Surrogate-model predictions:

Ba2CrNiO6 (Pm-3m) by ML-r2SCAN -> heat of formation -2.26 eV atom⁻¹
Sc2S3 (C2/m) by ML-r2SCAN+rVV10 -> heat of formation -2.20 eV atom⁻¹
Nb9B2N8 (P-6m2) by ML-PBEsol -> heat of formation -1.25 eV atom⁻¹
Fe2CoRhIn8 (P2/m) by ML-r2SCAN -> heat of formation -0.05 eV atom⁻¹